Estimates for ideal, clean interfaces

We ran ML-predicted r²SCAN+rVV10 on the Pa (110)/AlInN2 (010) [wurtzite (10-10)] interface (remark: this method failed a lab check: work of separation) and found that its work of separation is 3.96 J/m^2.
We ran ML-predicted r²SCAN+rVV10 on the Os (10-10)/MgS (100) interface (remark: this method failed a lab check: work of separation) and found that its work of separation is 1.38 J/m^2.
We ran ML-predicted r²SCAN+rVV10 on the Ca (110)/CuMnAs (001) interface and found that its work of separation is 2.49 J/m^2.
We ran ML-predicted r²SCAN+rVV10 on the Pd (111)/Hf (10-11) interface and found that its work of separation is 5.28 J/m^2.
When the BaAg5 (10-10)/trigonal La2O3 (0001) interface is calculated with ML-predicted r²SCAN+rVV10 (remark: this method failed a lab check: work of separation), the work of separation is 0.75 J/m^2.
We ran ML-predicted r²SCAN+rVV10 on the Co2FeAl (110)/WC (10-11) interface and found that its work of separation is 4.18 J/m^2.
We ran ML-predicted r²SCAN+rVV10 on Pm-3m TiRe(111) on Pm-3m Pd3Sn(111) and found that its work of separation is 3.74 J/m^2.
We ran ML-predicted r²SCAN+rVV10 on the CoSn2 (110)/cubic ZrO2 (110) interface (remark: this method failed a lab check: work of separation) and found that its work of separation is 0.83 J/m^2.
We ran ML-predicted r²SCAN+rVV10 on the LaCuO3 (01-12)/CuAu3 (100) interface and found that its work of separation is 2.71 J/m^2.
When Pm-3m YMg(100) on P63/mmc AuSn(10-10) is calculated with ML-predicted r²SCAN+rVV10, the work of separation is 2.61 J/m^2.
We ran ML-predicted r²SCAN+rVV10 on Sc(0001) on Sr2TiO4(001) (K2NiF4 structure) (remark: this method failed a lab check: a work of adhesion's change between two substrates) and found that its work of separation is 1.75 J/m^2.
When the NiSb (10-11)/Ag (111) interface is calculated with ML-predicted r²SCAN+rVV10, the work of separation is 1.91 J/m^2.